In2 N2 P2 Sn1 Zn1 in P1 by ML-r²SCAN shifted to the HSE06 gap => birefringence Δn at 589 nm 0.188
barium tetrachloroaluminate in P2/c by ML-r²SCAN shifted to the HSE06 gap with spin–orbit coupling => birefringence Δn at 589 nm 0.0131